Approximate values from a learned model for real and hypothetical materials:

formula, space group, theory, remark, result
Cu2CdN4, I41/amd, ML-r2SCAN meta-GGA, -, mh 1.03 m0
bilayer TaTe4Bi, -, ML-r²SCAN+rVV10, this method failed a lab check, ideal work of separation 0.321 J m-2